## amorphous 39.9B<sub>2</sub>O<sub>3</sub>-32.2SiO<sub>2</sub>-28GeO<sub>2</sub> (mol%)
ML-r2SCAN+rVV10 results
remark: a learned potential made the glass
ρ: 2.35 g cm⁻³

## amorphous 30.8In<sub>2</sub>O<sub>3</sub>-23.1Ta<sub>2</sub>O<sub>5</sub>-30.8SiO<sub>2</sub>-15.4WO<sub>3</sub> (mol%)
ML-r2SCAN+rVV10 results
remark: a learned potential made the glass
ρ: 6.29 g cm⁻³

## amorphous Ta87Nb13 oxide
ML-r2SCAN+rVV10 results
remark: a learned potential made the glass
ρ: 7.01 g cm⁻³

## a-Se<sub>42</sub>Y<sub>22</sub>Te<sub>36</sub>
ML-r2SCAN+rVV10 results
remark: a learned potential made the glass
ρ: 5.27 g cm⁻³

## amorphous 44.9In<sub>2</sub>O<sub>3</sub>-36.2MgO-18.8SiO<sub>2</sub> (mol%)
ML-r2SCAN+rVV10 results
remark: a learned potential made the glass
ρ: 5.58 g cm⁻³

## amorphous Hf69Nb18Si13 oxide
ML-r2SCAN+rVV10 results
remark: a learned potential made the glass
ρ: 7.51 g cm⁻³

## amorphous Fe<sub>71</sub>Co<sub>14</sub>Ta<sub>15</sub> alloy
ML-DFT (r2SCAN) results
remark: a learned potential made the glass
ρ: 9.84 g cm⁻³

## a-P<sub>21</sub>Si<sub>71</sub>Se<sub>8</sub>
ML-r2SCAN+rVV10 results
remark: a learned potential made the glass
ρ: 3.21 g cm⁻³

## amorphous 82.5TiO<sub>2</sub>-13Bi<sub>2</sub>O<sub>3</sub>-4.5WO<sub>3</sub> (mol%)
ML-r2SCAN+rVV10 results
remark: a learned potential made the glass
ρ: 5.48 g cm⁻³

## amorphous 42.2In<sub>2</sub>O<sub>3</sub>-31.2ZnO-14.1Ga<sub>2</sub>O<sub>3</sub>-12.5GeO<sub>2</sub> (mol%)
ML-r2SCAN+rVV10 results
remark: a learned potential made the glass
ρ: 6.21 g cm⁻³

## amorphous 70.1SiO<sub>2</sub>-13.6In<sub>2</sub>O<sub>3</sub>-13.6Ga<sub>2</sub>O<sub>3</sub>-2.6Al<sub>2</sub>O<sub>3</sub> (mol%)
ML-r2SCAN+rVV10 results
remark: a learned potential made the glass
ρ: 3.70 g cm⁻³

## amorphous 75.8ZrO<sub>2</sub>-18.6Bi<sub>2</sub>O<sub>3</sub>-3.1Nb<sub>2</sub>O<sub>5</sub>-2.5Ta<sub>2</sub>O<sub>5</sub> (mol%)
ML-r2SCAN+rVV10 results
remark: a learned potential made the glass
ρ: 6.58 g cm⁻³

## a-Ge<sub>16</sub>S<sub>24</sub>Te<sub>44</sub>Se<sub>16</sub>
ML-r2SCAN+rVV10 results
remark: a learned potential made the glass
ρ: 4.54 g cm⁻³

## a-Sb<sub>28</sub>As<sub>13</sub>Se<sub>55</sub>S<sub>4</sub>
ML-r2SCAN+rVV10 results
remark: a learned potential made the glass
ρ: 4.95 g cm⁻³

## amorphous As23Ga77
ML-r2SCAN+rVV10 results
remark: a learned potential made the glass
ρ: 5.50 g cm⁻³

## amorphous Ge55P17Te17Se11
ML-r2SCAN+rVV10 results
remark: a learned potential made the glass
ρ: 4.93 g cm⁻³